Estimates for ideal, clean interfaces

ML-estimated r2SCAN+rVV10 gives the cubic YB12 (110)/trigonal Te (10-10) interface (remark: this method failed a lab check: work of separation) a work of separation of 1.48 J/m2.
ML-estimated r2SCAN+rVV10 gives the tetragonal Sn (100)/orthorhombic PdGe (011) interface a work of separation of 1.34 J/m2.